ML-HSE06 + SOC gives the GaAs1−xSbx (x = 0.5)/AlxGa1−xAs (x = 0.0625) heterojunction grown on GaAs(110) (remark: this method failed a lab check) an electron barrier from the first layer into the second of -0.01 eV.
ML-HSE06 + SOC gives GaAs0.8125P0.1875/MgS on GaAs(001) (remark: this method failed a lab check) an electron barrier from the first layer into the second of 0.44 eV.
ML-HSE06 + SOC predicts that In0.3125Al0.6875As0.3125P0.6875/InP on AlAs0.875P0.125(001) (remark: this method failed a lab check) has an electron barrier from the first layer into the second of -0.27 eV.
ML-HSE06 + SOC predicts that In0.125Ga0.875As/In0.8125Al0.0625Ga0.125As0.25P0.75 on GaAs(001) (remark: this method failed a lab check) has an electron barrier from the first layer into the second of 0.00 eV.
ML-HSE06 + SOC predicts that the In0.1875Ga0.8125As0.4375Sb0.5625/In0.3125Al0.6875As0.5625Sb0.4375 heterojunction grown on InAs0.875P0.125(110) (remark: this method failed a lab check) has an electron barrier from the first layer into the second of 0.59 eV.
ML-HSE06 + SOC gives the HgxCd1−xS (x = 0.5625)/InAs1−xPx (x = 0.8125) heterojunction grown on InAs0.125P0.875(001) (remark: this method failed a lab check) an electron barrier from the first layer into the second of 0.62 eV.
ML-HSE06 + SOC predicts that the Zn0.625Cd0.375Se0.875Te0.125/GaSb heterojunction grown on InAs(001) (remark: this method failed a lab check) has an electron barrier from the first layer into the second of 0.38 eV.
ML-HSE06 + SOC predicts that the Al0.75Ga0.25As0.1875P0.8125/AlxGa1−xP (x = 0.1875) heterojunction grown on Al0.25Ga0.75P(001) (remark: this method failed a lab check) has an electron barrier from the first layer into the second of 0.35 eV.
ML-HSE06 + SOC predicts that In0.9375Al0.0625As0.875Sb0.125/GaAs0.3125Sb0.6875 on InP(001) (remark: this method failed a lab check) has an electron barrier from the first layer into the second of 0.65 eV.
ML-HSE06 + SOC gives AlAs0.625Sb0.375/Si0.5625Ge0.4375 on Si0.5Ge0.5(001) (remark: this method failed a lab check) an electron barrier from the first layer into the second of 0.00 eV.
ML-HSE06 + SOC gives the InxGa1−xAs (x = 0.375)/AlAs heterojunction grown on InP(001) (remark: this method failed a lab check) an electron barrier from the first layer into the second of 0.60 eV.
ML-HSE06 + SOC predicts that the InxGa1−xSb (x = 0.125)/CdSe1−xTex (x = 0.0625) heterojunction grown on AlAs0.125Sb0.875(001) (remark: this method failed a lab check) has an electron barrier from the first layer into the second of -0.54 eV.
ML-HSE06 + SOC predicts that the InxAl1−xP (x = 0.75)/AlxGa1−xAs (x = 0.0625) heterojunction grown on AlAs0.125Sb0.875(001) (remark: this method failed a lab check) has an electron barrier from the first layer into the second of -0.47 eV.
ML-HSE06 + SOC predicts that the GaAs1−xSbx (x = 0.5)/In0.5Ga0.5As0.6875P0.3125 heterojunction grown on GaAs(001) (remark: this method failed a lab check) has an electron barrier from the first layer into the second of -0.38 eV.
ML-HSE06 + SOC predicts that the InxGa1−xP (x = 0.1875)/GaAs1−xPx (x = 0.4375) heterojunction grown on AlP(001) (remark: this method failed a lab check) has an electron barrier from the first layer into the second of 0.05 eV.
ML-HSE06 + SOC gives the In0.625Al0.1875Ga0.1875As/Al0.1875Ga0.8125As0.125P0.875 heterojunction grown on InP(001) (remark: this method failed a lab check) an electron barrier from the first layer into the second of 0.27 eV.
ML-HSE06 + SOC predicts that Cd0.1875Mg0.8125S0.6875Se0.3125/In0.25Ga0.75As0.4375P0.5625 on GaAs(001) (remark: this method failed a lab check) has an electron barrier from the first layer into the second of -0.18 eV.
ML-HSE06 + SOC predicts that the In0.125Ga0.875As0.0625Sb0.9375/InxGa1−xAs (x = 0.9375) heterojunction grown on InAs(001) (remark: this method failed a lab check) has an electron barrier from the first layer into the second of -0.76 eV.
ML-HSE06 + SOC predicts that Hg0.25Zn0.75S/In0.25Al0.75P on GaAs(001) (remark: this method failed a lab check) has an electron barrier from the first layer into the second of 0.34 eV.
ML-HSE06 + SOC gives the InxGa1−xAs (x = 0.5)/AlAs heterojunction grown on Ge(110) (remark: this method failed a lab check) an electron barrier from the first layer into the second of 0.38 eV.
ML-HSE06 + SOC gives the Al0.1875Ga0.8125As0.9375Sb0.0625/HgxZn1−xS (x = 0.3125) heterojunction grown on GaAs(001) (remark: this method failed a lab check) an electron barrier from the first layer into the second of -0.55 eV.
ML-HSE06 + SOC predicts that the Al0.625Ga0.375As0.9375P0.0625/InAs1−xPx (x = 0.1875) heterojunction grown on In0.25Al0.75As(001) (remark: this method failed a lab check) has an electron barrier from the first layer into the second of -0.83 eV.
ML-HSE06 + SOC predicts that the In0.9375Al0.0625As0.875Sb0.125/AlAs1−xSbx (x = 0.6875) heterojunction grown on In0.1875Ga0.8125As(110) (remark: this method failed a lab check) has an electron barrier from the first layer into the second of 0.52 eV.
ML-HSE06 + SOC predicts that the InxAl1−xAs (x = 0.25)/MgS1−xSex (x = 0.5625) heterojunction grown on In0.3125Ga0.6875As(001) (remark: this method failed a lab check) has an electron barrier from the first layer into the second of 0.03 eV.
ML-HSE06 + SOC gives GaAs0.6875Sb0.3125/In0.5625Al0.0625Ga0.375P on GaAs(001) (remark: this method failed a lab check) an electron barrier from the first layer into the second of 0.08 eV.
ML-HSE06 + SOC gives In0.6875Ga0.3125As/In0.625Al0.3125Ga0.0625As on InP(001) (remark: this method failed a lab check) an electron barrier from the first layer into the second of 0.37 eV.
ML-HSE06 + SOC predicts that the Zn0.375Cd0.625S0.1875Se0.8125/In0.9375Al0.0625As0.125P0.875 heterojunction grown on In0.5Al0.5As(001) (remark: this method failed a lab check) has an electron barrier from the first layer into the second of 0.15 eV.
ML-HSE06 + SOC gives the ZnxCd1−xSe (x = 0.25)/MgSe1−xTex (x = 0.125) heterojunction grown on GaSb(001) (remark: this method failed a lab check) an electron barrier from the first layer into the second of 1.13 eV.
ML-HSE06 + SOC gives the CdxMg1−xSe (x = 0.9375)/InxAl1−xSb (x = 0.875) heterojunction grown on CdTe(001) (remark: this method failed a lab check) an electron barrier from the first layer into the second of 0.34 eV.
ML-HSE06 + SOC predicts that the In0.6875Al0.3125As0.9375P0.0625/GaAs heterojunction grown on In0.1875Ga0.8125P(110) (remark: this method failed a lab check) has an electron barrier from the first layer into the second of 0.48 eV.
ML-HSE06 + SOC gives the InAs1−xPx (x = 0.3125)/Hg0.5Zn0.5S0.3125Se0.6875 heterojunction grown on GaSb(001) (remark: this method failed a lab check) an electron barrier from the first layer into the second of -0.13 eV.
ML-HSE06 + SOC gives the AlxGa1−xSb (x = 0.8125)/AlP heterojunction grown on GaAs(001) (remark: this method failed a lab check) an electron barrier from the first layer into the second of -0.23 eV.